Neural-network predictions for possibly hypothetical materials.

With ML-hybrid DFT (HSE06), we obtain for PtGeTe(100) (No. 29) (from the bulk band edges) a valence band maximum below the vacuum level of 5.18 eV. With ML-r2SCAN+rVV10 with HSE06 band edges, we obtain for the Ga (010)/ML MoSi₂N₄ junction (remark: this method failed a lab check) an n-type Schottky barrier height of 0.79 eV. Calculations on a-Al₂O₃ covered by Ir₃W, with 2 O/nm² at the interface with ML-DFT (r2SCAN) (remark: a learned potential made the glass) yield a work of separation W_sep without relaxation of 1.93 J/m². Calculations on ScVSi2O6 (C2/c) with ML-r2SCAN+U yield an electron band mass of 7.1 m0.